Estimates, from a fitted model

Each compound, then its ML-estimated band gap [eV]
Y0.3Al0.7N, 4.10
CsB0.8Sb0.2Se2, 2.23
LaP3Pb3O12, 4.43
SrFe2B2O7, 2.25
TiSm2B2O8, 3.66
Zn0.9Ga0.27P0.1S0.73, 2.36
NbYTe2O8, 3.37
BaN3Br0.94Cl0.06, 4.48
AlGaAg2Te4, 1.69
BaBTe3, 1.41
HgSiN2, 2.58
Fe0.62Ga1.38O3, 2.68
ReRb3H10, 5.00
HgEuGeS4, 2.35
Sn0.67Ge0.33Cl2, 3.60
Bi4Ge0.41Si2.59O12, 4.33
Bi0.1Eu0.9O [Fm-3m], 1.08
PrTaO4 [I4_1/amd], 4.47
VZn2Bi0.96Os0.04O6 [P-1], 2.36
InP0.9Sb0.1 [F-43m], 1.12
Cr0.95Rh0.05FeO3, 1.58
GaNi3Fe4O12, 1.68
RbYZnSe3, 2.52
Sc2Li2GeS6, 2.63